These calculated values have been blurred a little, so none is exact

Formula	Space group	System	Functional	Remark	Result
Si2N2O	Cmc21	interstitial K atom in charge state +1, orthorhombic	approximate HSE06	-	migration energy (along [0 0 1]) 1.13 eV
GaP	-	diffusing La interstitials, q = +3, zinc-blende	approximate r2SCAN	-	migration energy (in all three dimensions) 0.68 eV
Y2O3	Ia-3	S(i) [-2], bixbyite	approximate HSE06	In r2SCAN a form with the displaced host atom further from the guest, or the host further rearranged, lies up to 1.1 eV below the lowest compact form	migration energy (in all three dimensions) 1.68 eV
TiO2	I41/amd	Sn(i) in charge state +4, anatase	approximate r2SCAN	In r2SCAN a form with the displaced host atom further from the guest, or the host further rearranged, lies up to 0.2 eV below the lowest compact form	activation energy for migration (in all three dimensions) 1.6 eV
AlAs	-	Ar atom at an interstitial site, q = 0, zinc-blende	approximate HSE06	-	kinetic barrier to long-range diffusion (in all three dimensions) 1.2 eV
ZnS	-	+1 state of Cu_int, zinc-blende	approximate r2SCAN	-	migration barrier (in all three dimensions) 0.11 eV
BN	-	mobile interstitial Cr carrying total charge 0, hexagonal	approximate r2SCAN	At the highest saddle the closed shell isn't the lowest electronic state; If the spin changes on the way, to 4 unpaired electrons, the barrier in r2SCAN could be as low as 0.35 eV; If the spin changes on the way, to 4 unpaired electrons, the barrier in HSE06 could be as low as 0.19 eV; If the spin changes on the way, to 2 unpaired electrons, the barrier in r2SCAN in the smaller cell could be as low as 1.31 eV	diffusion barrier (within the (0 0 1) plane) 2.09 eV
ZnO	P63mc	diffusing Mo interstitials with charge +3, wurtzite, unpaired electrons: 3	approximate r2SCAN	In r2SCAN a form with the displaced host atom further from the guest, or the host further rearranged, lies up to 0.2 eV below the lowest compact form	migration barrier (within the (0 0 1) plane) 1.34 eV